Approximate values from a learned model:

| Crystal | Functional | Remark | Electron injection barrier [eV] |
|---|---|---|---|
| P4/mmm TiAl(101) on Fm-3m PbSe(110), fit 2 | ML-r2SCAN+rVV10 with HSE06 band edges | this method failed a lab check | -0.36 |
| Fm-3m TbAs(100) on F-43m GaN(110) | ML-r2SCAN+rVV10 with HSE06 band edges | this method failed a lab check; 4f levels left out | 0.88 |
| monoclinic HfZrO<sub>4</sub> (001) [ferroelectric hafnia (100)] with a fcc Pb (100) overlayer | ML-r2SCAN+rVV10 with HSE06 band edges | this method failed a lab check | 1.23 |
| PbNiO<sub>3</sub> (100) [Pm-3m] with a cubic VN (100) overlayer | ML-r2SCAN+rVV10 with HSE06 band edges | this method failed a lab check | -0.37 |
| tetragonal Cu<sub>2</sub>HgGeS<sub>4</sub> (001) with an anti-ThCr2Si2-type La<sub>2</sub>BiO<sub>2</sub> (101) overlayer | ML-r2SCAN+rVV10 with HSE06 band edges | this method failed a lab check | 0.31 |
| orthorhombic PbBi<sub>2</sub>S<sub>4</sub> (001) with an orthorhombic ScGe<sub>2</sub> (010) overlayer, fit 2 | ML-r2SCAN+rVV10 with HSE06 band edges | this method failed a lab check | -0.49 |
| trigonal BaMg<sub>2</sub>Sb<sub>2</sub> (10-11) with a tetragonal Ta<sub>2</sub>B (001) overlayer | ML-r2SCAN+rVV10 with HSE06 band edges | this method failed a lab check | 0.07 |
| tetragonal BaCu<sub>2</sub>O<sub>2</sub> (112) with a cubic TiN (100) overlayer | ML-r2SCAN+rVV10 with HSE06 band edges | this method failed a lab check | 0.34 |
| hexagonal AlN (11-20) with a C15 NdMg<sub>2</sub> (110) overlayer, fit 3 | ML-r2SCAN+rVV10 with HSE06 band edges | this method failed a lab check; 4f levels left out | 2.51 |
| palmierite-type Ba<sub>3</sub>P<sub>2</sub>O<sub>8</sub> (0001) with a hexagonal Ti (10-10) overlayer | ML-r2SCAN+rVV10 with HSE06 band edges | this method failed a lab check | 1.77 |
| rhombohedral InGaZnO<sub>4</sub> (11-20) with a tetragonal WSi<sub>2</sub> (001) overlayer | ML-r2SCAN+rVV10 with HSE06 band edges | this method failed a lab check | -0.13 |
| Cu(111) on Cu₂ZnGeS₄(110) | ML-r2SCAN+rVV10 with HSE06 band edges | this method failed a lab check | 0.70 |
| rhombohedral CaPdF<sub>6</sub> (01-12) with an α-W (110) overlayer | ML-r2SCAN+rVV10 with HSE06 band edges | this method failed a lab check | 0.98 |
| cubic NaBr (100) with a trigonal ZrTe<sub>2</sub> (0001) overlayer | ML-r2SCAN+rVV10 with HSE06 band edges | this method failed a lab check | 3.48 |
| hexagonal BeO (10-10) with an orthorhombic TiSi (001) overlayer | ML-r2SCAN+rVV10 with HSE06 band edges | this method failed a lab check | 4.67 |
| SiO<sub>2</sub> (101) [P4<sub>1</sub>2<sub>1</sub>2] with a hcp Os (0001) overlayer | ML-r2SCAN+rVV10 with HSE06 band edges | this method failed a lab check | 3.42 |
| Fm-3m Al(100) on Fm-3m RbBr(100) | ML-r2SCAN+rVV10 with HSE06 band edges | this method failed a lab check | 2.61 |
| Pm-3m HoTl(100) on P42/mnm ZnSb2O6(100) | ML-r2SCAN+rVV10 with HSE06 band edges | this method failed a lab check; 4f levels left out | -0.65 |
| Pt(110) on Ag₂BaSnSe₄(100) | ML-r2SCAN+rVV10 with HSE06 band edges | this method failed a lab check | 1.10 |
| tetragonal BaSe<sub>3</sub> (001) with a body-centered tetragonal In (001) overlayer | ML-r2SCAN+rVV10 with HSE06 band edges | this method failed a lab check | 0.49 |
| cubic BaO (100) with a hexagonal ZrB<sub>2</sub> (10-11) overlayer, fit 2 | ML-r2SCAN+rVV10 with HSE06 band edges | this method failed a lab check | 0.68 |
| β-BaCu<sub>4</sub>S<sub>3</sub> (010) with a cubic ZrN (100) overlayer | ML-r2SCAN+rVV10 with HSE06 band edges | this method failed a lab check | -0.07 |
| TiO<sub>2</sub> (112) [I4<sub>1</sub>/amd] with an orthorhombic Ru<sub>4</sub>Si<sub>3</sub> (010) overlayer | ML-r2SCAN+rVV10 with HSE06 band edges | this method failed a lab check | 0.23 |
| tetragonal AlInAs<sub>2</sub> (100) [zincblende (110)] with a rhombohedral As (0001) overlayer | ML-r2SCAN+rVV10 with HSE06 band edges | this method failed a lab check | 0.53 |
| cubic LaP (100) with a hexagonal Ti (0001) overlayer | ML-r2SCAN+rVV10 with HSE06 band edges | this method failed a lab check | -0.50 |
| cubic CaS (100) with a fcc Rh (110) overlayer, fit 2 | ML-r2SCAN+rVV10 with HSE06 band edges | this method failed a lab check | 1.08 |
| P-6m2 WN(0001) on Fm-3m LiI(100) | ML-r2SCAN+rVV10 with HSE06 band edges | this method failed a lab check | 2.02 |
| trigonal CaMg<sub>2</sub>Sb<sub>2</sub> (0001) with a cubic LaRu<sub>2</sub> (111) overlayer | ML-r2SCAN+rVV10 with HSE06 band edges | this method failed a lab check | 0.50 |
| P6/mmm ScB2(0001) on F-43m SiGe(110) | ML-r2SCAN+rVV10 with HSE06 band edges | this method failed a lab check | 0.67 |
| olivine-type Ca<sub>2</sub>GeO<sub>4</sub> (010) with a tetragonal CuAu (110) overlayer | ML-r2SCAN+rVV10 with HSE06 band edges | this method failed a lab check | 1.77 |
| cubic RbBr (100) with a hexagonal Re (10-10) overlayer | ML-r2SCAN+rVV10 with HSE06 band edges | this method failed a lab check | 1.59 |
| tetragonal AgAlS<sub>2</sub> (101) with a hexagonal C (0001) overlayer | ML-r2SCAN+rVV10 with HSE06 band edges | this method failed a lab check | 1.17 |